Predictions of a model fitted to DFT for possibly hypothetical materials (not simulated directly)

formula & method & density [g/cm³] \\
\hline
non-crystalline SiO2-MgO-Al2O3 (molar ratio 47.9:47.9:4.2) & an ML model of a learned potential & 2.62 \\
amorphous Mg80Ta14Y6 oxide & an ML model of a learned potential & 4.36 \\
non-crystalline GeO2-Al2O3-La2O3 (molar ratio 66.7:24.7:8.7) & an ML model of a learned potential & 3.79 \\
non-crystalline La2O3-Sc2O3-SiO2-Ta2O5 (molar ratio 35.6:26.3:30.5:7.6) & an ML model of a learned potential & 5.26 \\
amorphous S88La12 oxynitride with 32% N & an ML model of a learned potential & 3.48 \\
amorphous Ga58Si29Y7Ta6 oxynitride with 20% N & an ML model of a learned potential & 4.17 \\
non-crystalline Te74As15Ge8Si3 & an ML model of a learned potential & 5.38 \\
amorphous As24Ge13Ga9Te43Se11 & an ML model of a learned potential & 5.07 \\
non-crystalline Si0.65Al0.31Ti0.04O1.61N0.16 & an ML model of a learned potential & 2.45 \\
non-crystalline La2O3-Al2O3-SiO2 (molar ratio 54.7:34:11.3) & an ML model of a learned potential & 5.02 \\
non-crystalline Se48Ge33Sb19 & an ML model of a learned potential & 4.91 \\
non-crystalline SiO2-Al2O3-Y2O3 (molar ratio 62.1:26.9:11) & an ML model of a learned potential & 2.94 \\
non-crystalline La2O3-SiO2-MgO (molar ratio 29:47.7:23.2) & an ML model of a learned potential & 4.62 \\
non-crystalline TeO2-La2O3-Ta2O5 (molar ratio 75:15:10) & an ML model of a learned potential & 5.40 \\
non-crystalline GeO2-Ta2O5-Y2O3 (molar ratio 94.7:4.2:1.1) & an ML model of a learned potential & 3.53 \\
non-crystalline S70Ge17Ga13 & an ML model of a learned potential & 2.60 \\
non-crystalline Al0.49Si0.43Ti0.08O1.25N0.33 & an ML model of a learned potential & 2.78 \\
amorphous Ge18Sb13Te69 & an ML model of a learned potential & 5.63 \\
non-crystalline Te67Si22Se11 & an ML model of a learned potential & 4.56 \\
non-crystalline Si-Y-Al-O-N (cation ratio Si:Y:Al = 66:22:12, N/(N+O) = 0.34) & an ML model of a learned potential & 3.31 \\
amorphous Si40Y38Ta22 oxide & an ML model of a learned potential & 4.74 \\
non-crystalline Sc2O3-Ta2O5 (molar ratio 93:7) & an ML model of a learned potential & 4.25 \\
amorphous Mo62La24Y14 oxide & an ML model of a learned potential & 4.98 \\
non-crystalline As53Te30Ge17 & an ML model of a learned potential & 5.02 \\
amorphous Sc54Si46 oxide & an ML model of a learned potential & 3.06 \\
non-crystalline Ga40Se25As22Si13 & an ML model of a learned potential & 4.50 \\
amorphous Al56Ga23Sr14Ti7 oxide & an ML model of a learned potential & 3.51 \\
amorphous As25Ge15Ga11Te42Se7 & an ML model of a learned potential & 5.09 \\
non-crystalline Al2O3-SiO2-TiO2 (molar ratio 66.7:25:8.3) & an ML model of a learned potential & 2.84 \\
non-crystalline Si0.44Al0.28Sc0.28O1.19N0.35 & an ML model of a learned potential & 3.00 \\
amorphous Si60La26Ti14 oxide & an ML model of a learned potential & 3.56 \\
amorphous Y39Al35Si26 oxide & an ML model of a learned potential & 3.75 \\